Surrogate-model predictions

cubic SiGe(110) on tetragonal ZnSiAs2(101) by ML-estimated r2SCAN+rVV10 => interface separation energy 1.53 J/m2
tetragonal TiAl(101) on rhombohedral Ni3C(11-23) by ML-estimated r2SCAN+rVV10 => interface separation energy 4.52 J/m2
trigonal HfTe2(0001) on tetragonal Ga2Te5(100) by ML-estimated r2SCAN+rVV10 (remark: this method failed a lab check: work of separation) => interface separation energy 0.21 J/m2
Cmcm LaRh(010) on C2/c ZrMo2O8(001) by ML-estimated r2SCAN+rVV10 (remark: this method failed a lab check: work of separation) => interface separation energy 1.8 J/m2
W(110) [Im-3m] on cubic La2O3(110) by ML-estimated r2SCAN+rVV10 (remark: this method failed a lab check: work of separation) => interface separation energy 1.38 J/m2
Pnnm CuSe2(001) on Fd-3m C(100) by ML-estimated r2SCAN+rVV10 (remark: this method failed a lab check: work of separation) => interface separation energy 1.52 J/m2
Pnma PdGe(011) on I4/mmm HfH2(101) by ML-estimated r2SCAN+rVV10 => interface separation energy 2.18 J/m2
orthorhombic Ag3Sn(100) on monoclinic Ba2TiO4(001) by ML-estimated r2SCAN+rVV10 (remark: this method failed a lab check: work of separation) => interface separation energy 0.68 J/m2
cubic Ni3Si(110) on hexagonal Mg(10-10) by ML-estimated r2SCAN+rVV10 => interface separation energy 3.22 J/m2
cubic VTc(111) on tetragonal HfO2(101) by ML-estimated r2SCAN+rVV10 (remark: this method failed a lab check: work of separation) => interface separation energy 2.1 J/m2
W(110) [Pm-3n] on monoclinic ScTaO4(110) by ML-estimated r2SCAN+rVV10 (remark: this method failed a lab check: work of separation) => interface separation energy 2.21 J/m2
hexagonal LiPd(0001) on tetragonal Mo2N(101) by ML-estimated r2SCAN+rVV10 => interface separation energy 3.81 J/m2